# Learned estimates of DFT results for materials that may not exist

| Formula | Symmetry | Case | Theory | Remark | Formation energy with Fermi level in mid gap [eV] |
|---|---|---|---|---|---|
| Bi4Au3La3 | I-43d | Er replacing Au (ErAu), at the defect's most favorable μ limit | ML-r2SCAN+rVV10 with HSE06 band edges | further charges may be stable | 3.9 |